Estimates only: a machine-learned model predicted what each named method would give, and no value below is a calculation or measurement. Some random noise has been added.

If you need the relaxed separation energy per unit area for C40-type TaSi2(10-11) coated with Ce(001), with H at a coverage of 1.50 ML at the boundary (remark: not checked against measurements), ML-predicted r2SCAN gives 2.3 J/m².
The interface segregation energy (lowest-energy interface site minus semiconductor bulk site) for an interstitial F atom at the IrGe/SiGe(110) interface (remark: an idealized interface), according to ML-predicted r2SCAN, is about -1.0 eV.
Here the work of separation for the W(110)-on-TiN(001) (rock salt structure) interface carrying 2.8e14 atoms/cm² of S (remark: this method has passed no lab check, and failed one on pairs that react) is given by ML-predicted r2SCAN+rVV10 as 0.80 J/m2.
Question: For the Au(001)/anti-CdI2-type Nb2C(01-12) interface with 4.3 atoms/nm² of O (remark: this method has passed no lab check, and failed one on pairs that react), what is the relaxed work of separation (cost per unit area of detaching the film, with the impurity on the more favourable face) in ML-predicted r2SCAN+rVV10? Answer: 1.5 J/m2.
Turning to a complex of one Se atom in place of a host Si atom and the V_Si defect at nearest-neighbour separation in SiGe, ordered as zinc blende (the real alloy is random), the ML-predicted HSE06 pair binding energy (energy of the isolated neutral defects minus that of the neutral pair) amounts to 2.2 eV.
What does ML-predicted HSE06 give for the pairwise binding energy of the Sb-on-O substitution in the first coordination shell of a single Fe interstitial in SiO2 (remark: all defects neutral)? 4.0 eV.
If you need the relaxed separation work (lower of the values for leaving the impurity on the film or on the substrate) for the Ni(111)/AlN(10-10) (wurtzite structure) stack with 7.3e14 atoms/cm² of Al between the layers (remark: not checked against measurements), ML-predicted r2SCAN gives about 2.5 J/m2.
Checked the ML-predicted r2SCAN interfacial segregation energy (energy at the preferred interface site, taking the semiconductor interior as zero) for a single B interstitial at the interface of Si3Ge(001) with an overlayer of amorphous Al2O3 (remark: an idealized interface; a learned potential made the glass) and got about -1.7 eV.
The table lists the ML-predicted HSE06 binding energy for silicon with Ag at a site normally held by Si sitting right next to the Li_i defect (remark: all defects neutral) as about 1.02 eV.
Within the ML-predicted r2SCAN approximation, the work of separation (relaxed, with the impurity staying on whichever surface gives the lower energy) for the Pt(111)/baddeleyite-type HfO2(001) junction incorporating an amount of N equivalent to 0.20 ML (remark: not checked against measurements) takes the value 0.7 J/m2.
When a complex of Zn at an interstitial site and one Au atom in an interstitial position at nearest-neighbour separation in SiGe, ordered as zinc blende (the real alloy is random) is treated with ML-predicted HSE06, the complex binding energy (sum of the two neutral formation energies minus that of the neutral pair) is 1.58 eV.
Based on ML-predicted r2SCAN, the segregation energy (energy change on moving the dopant from inside the semiconductor to its most stable interface site) for the P-on-Si substitution placed at the ZrAs-on-Si(111) interface (remark: an idealized interface) is estimated at -0.32 eV.
For the first-neighbour pair formed by the Mn interstitial and an interstitial Sc atom in 3C-SiC, ML-predicted HSE06 gives the neutral complex binding energy as 2.57 eV.
